ML-r²SCAN+rVV10 gives GaF$_{3}$(01$\bar{1}$2) covered by NaTlO$_{2}$(10$\bar{1}$4) (remark: this method failed a lab check) a work of interfacial separation of 0.5 J m⁻².
ML-r²SCAN+rVV10 gives Pnnm InS(100) on I4/mmm Ba3In2O6(001) (remark: this method failed a lab check) a work of interfacial separation of 0.3 J m⁻².